Machine-learning estimates, not calculations

| Compound | Method | Remark | Ideal work of separation (W_sep) [J/m^2] |
|---|---|---|---|
| Ru5Si3(100) (Pbam) covered by Y2C(10-14) (R-3m) | estimated r2SCAN+rVV10 | - | 3.63 |
| Nb5Se4(100) (I4/m) covered by FeNi3(110) (Pm-3m) | estimated r2SCAN+rVV10 | - | 2.44 |
| P-6m2 TaN(10-10) on P63/mmc V2AlC(0001) | estimated r2SCAN+rVV10 | - | 4.68 |
| TiSi2(001) (Fddd) covered by LaGa2(10-12) (P6/mmm) | estimated r2SCAN+rVV10 | - | 2.07 |
| Cs2PbCl6(100) (Fm-3m) covered by CdSe(11-20) (P63mc) | estimated r2SCAN+rVV10 | - | 0.22 |
| SrSb2O6(10-12) (P-31m) covered by BaSe(100) (Fm-3m) | estimated r2SCAN+rVV10 | - | 0.75 |
| Cmcm TaB(010) on P21/m Nb2Se3(10-1) | estimated r2SCAN+rVV10 | - | 2.53 |
| MgNb2O6(100) (Pbcn) covered by LaBO3(011) (Pnma) | estimated r2SCAN+rVV10 | - | 2.43 |
| SnO2(100) (P42/mnm) covered by Ta2B(101) (I4/mcm) | estimated r2SCAN+rVV10 | this method failed a lab check: work of separation | 3.61 |
| R-3m LiPb(11-20) on F-43m BAs(110) | estimated r2SCAN+rVV10 | this method failed a lab check: work of separation | 1.09 |
| HfN(100) (Fm-3m) covered by LaPd3(100) (Pm-3m) | estimated r2SCAN+rVV10 | - | 3 |
| PtCoO2(01-12) (R-3m) covered by Cu2SnTe3(010) (Imm2) | estimated r2SCAN+rVV10 | - | 1.21 |
| LaOCl(001) (P4/nmm) covered by Fe(100) (Im-3m) | estimated r2SCAN+rVV10 | this method failed a lab check: work of separation | 0.59 |
| Pnma SnSe(100) on R-3m KLaTe2(01-12) | estimated r2SCAN+rVV10 | - | 0.27 |
| MgPd(111) (Pm-3m) covered by PrMg(110) (Pm-3m) | estimated r2SCAN+rVV10 | - | 2.45 |
| NiS(02-21) (R3m) covered by Cr(110) (Im-3m) | estimated r2SCAN+rVV10 | - | 3.67 |
| Cu3Au(111) (Pm-3m) covered by CaAg(010) (Cmcm) | estimated r2SCAN+rVV10 | - | 2.05 |
| GaS(0001) (P63/mmc) covered by MgF2(101) (P42/mnm) | estimated r2SCAN+rVV10 | - | 0.22 |
| WSi2(001) (I4/mmm) covered by W(100) (Im-3m) | estimated r2SCAN+rVV10 | - | 6.15 |
| SiC(100) (F-43m) covered by YSi2(001) (I41/amd) | estimated r2SCAN+rVV10 | this method failed a lab check: work of separation | 3.92 |
| Pnnm Pd2B(010) on Fm-3m NdS(100) | estimated r2SCAN+rVV10 | - | 1.74 |
| SnO(001) (P4/nmm) covered by PdS2(001) (Pbca) | estimated r2SCAN+rVV10 | - | 0.41 |
| Zr2InN(10-10) (P63/mmc) covered by NiSi2(111) (Fm-3m) | estimated r2SCAN+rVV10 | - | 1.9 |
| BaMoO4(001) (I41/a) covered by Mo3Si(100) (Pm-3n) | estimated r2SCAN+rVV10 | this method failed a lab check: work of separation | 1.1 |
| P63/mmc Lu(0001) on P3121 IrGe4(0001) | estimated r2SCAN+rVV10 | - | 3.7 |
| LiOH(001) (P4/nmm) covered by HfO2(100) (P42/nmc) | estimated r2SCAN+rVV10 | - | 0.87 |
| NbIr(100) (P4/mmm) covered by Ag(111) (Fm-3m) | estimated r2SCAN+rVV10 | - | 2.88 |
| Ba2ZnAs2(110) (Ibam) covered by HfO2(10-1) (P21/c) | estimated r2SCAN+rVV10 | - | 0.89 |
| MgB2(10-11) (P6/mmm) covered by ZrNi3(0001) (P63/mmc) | estimated r2SCAN+rVV10 | - | 3.52 |
| IrF3(10-14) (R-3c) covered by TaP(103) (I41md) | estimated r2SCAN+rVV10 | this method failed a lab check: work of separation | 2.6 |
| F-43m AlP(100) on R-3m Ba2NF(10-14) | estimated r2SCAN+rVV10 | - | 1.79 |
| Mg3Sb2(01-11) (P-3m1) covered by TaN(11-20) (P-62m) | estimated r2SCAN+rVV10 | this method failed a lab check: work of separation | 1.09 |